Estimates, from a fitted model

# ML-estimated room-temperature thermal conductivity [W/(m K)]; ML-estimated atomic volume [Å³]; ML-estimated enthalpy of formation from the elements [eV per atom]; ML-estimated bulk modulus K [GPa]
Ag3Mo2AsSeS7 is 0.72, 22.3, -0.39, 28.1
VSb3 is 4.0, 22.2, -0.13, 72
ZrTe3S8 is 1.3, 25.6, -0.40, 21.3
Lu3Ti5Ga15O37 is 2.5, 10.84, -2.68, 173
La3FeAlSe7 is 1.0, 25.3, -1.73, 53
Rb2Al2P2S9 is 1.2, 26.2, -1.05, 17.8
Pd3Ag2Se2 is 3.7, 17.68, -0.21, 98
Hg2Al2S5 is 1.2, 22.0, -0.85, 42.6
Ca6TiHgPbO10 is 1.1, 14.10, -2.78, 103
Mg23Pr6Bi is 9, 26.0, -0.20, 41.8
Sr0.06Mg0.94O is 12, 9.84, -3.09, 155
Sr4Hf3S10 is 1.2, 24.0, -2.08, 74
Ba0.3Sr0.7F2 is 3.4, 17.25, -4.21, 64
LiY0.14Lu0.86F4 (space group I41/a) is 4.1, 11.68, -4.03, 86
CsTa3S6 (space group P6322) is 2.8, 24.2, -1.32, 39.4
CoAg1.75P1.98Sb0.02 is 18, 15.09, -0.19, 109